Machine-learning estimates, not calculations

Formula  Method  Work of separation W<sub>sep</sub> [J m⁻²]
Ti<sub>2</sub>InN(0001)/As(0001)  surrogate r²SCAN+rVV10  2.84
Ta<sub>3</sub>B<sub>2</sub>(100)/Ca(111)  surrogate r²SCAN+rVV10  2.28